Machine-learning estimates for real and hypothetical materials (not first-principles results).

ML-r2SCAN+U predicts that a neutral O vacancy defect ($\mathrm{Vac_{O}}$) in NaTi$_{2}$O$_{4}$ in Pnma (O-rich) has a formation energy E$_{f}$ of 6.04 eV.